Machine-learning estimates, not calculations

Cu2O [Pn-3m], interstitial S atoms carrying total charge +2, cuprite
functional: ML-predicted HSE06
migration energy: 0.89 eV

cubic CdTe, Cl on Te's site next to P on Te's site
functional: estimated HSE06
binding energy (positive if they attract) (Cl_Te(+1) + P_Te(-1) → Cl_Te–P_Te(0)): 0.37 eV

zinc-blende ZnS [F-43m], first-neighbour pair formed by interstitial H and the Sn_Zn substitutional defect
functional: ML-estimated HSE06
complex binding energy, Sn_Zn(0) + H_i(+1) → Sn_Zn–H_i(+1): 1.42 eV

wurtzite GaN [P63mc], vacancy of Ga next to interstitial vanadium (V, which isn't a vacancy)
functional: ML-HSE
E_b for Vac_Ga (q = 0) + vanadium_i (q = +2) → (Vac_Ga-vanadium_i) (q = +2) (positive = bound): 4.41 eV

orthorhombic YF3, S on interstitial sites [0]
functional: estimated r2SCAN
migration barrier: 0.55 eV

o-HfO2 [Pca21], nearest-neighbor pair of interstitial Fe and a B_Hf substitution
functional: ML-HSE06
association energy for B_Hf(-2) + Fe_i(-2) → B_Hf–Fe_i(-4): 1.14 eV

GaAs [F-43m], carbon migration by the vacancy mechanism, zinc-blende, on As's site, paired with a vacancy of As, charge 0
functional: ML-r2SCAN
kinetic barrier to long-range diffusion: 2.59 eV

Sc2O3, vacancy-mediated Cu_Sc (V_Sc partner) in the -4 charge state, bixbyite
functional: surrogate r2SCAN
migration barrier: 2.38 eV

ceria (CeO2) [Fm-3m], one Ni atom in place of a host Ce atom as a nearest neighbour of the Ni interstitial
functional: ML-HSE06
defect-pair binding energy for Ni_Ce(0) + Ni_i(+4) → Ni_Ce–Ni_i(+4): 1.27 eV

4H-SiC [P63mc], complex of Mg occupying one Si site and the F interstitial at nearest-neighbour separation
functional: ML-HSE06
binding energy, neutral complex from neutral partners: 3.21 eV

Y3Al5O12 [Ia-3d], +5 state of Bi in interstitial configuration, garnet
functional: ML-estimated r2SCAN
diffusion barrier: 2.09 eV

hexagonal La2O3, Si on O's site next to W on La's site
functional: estimated HSE06
remark: shallow levels aren't counted
transition level above valence band (+3/+1): 2.8 eV

α-quartz SiO2 [P3221], Ca on the Si sublattice immediately neighbouring substitutional N on the O site
functional: estimated HSE06
remark: shallow levels aren't counted
+1/0 ionization level above the VBM: 2.38 eV

alpha-quartz GeO2 [P3121], first-neighbour pair formed by Mg substituting for Ge and Sr occupying one Ge site
functional: ML-HSE06
remark: shallow levels aren't counted
0/-1 level, VBM-referenced: 2.71 eV

fluorite CaF2, 1NN complex of Y substituting for Ca with As occupying one F site
functional: ML-predicted HSE06
remark: shallow levels aren't counted
CBM-referenced depth of ε(+4/+3): 7.34 eV

rutile SnO2, interstitially diffusing Mo carrying total charge +2
functional: ML-predicted r2SCAN
migration barrier: 1.49 eV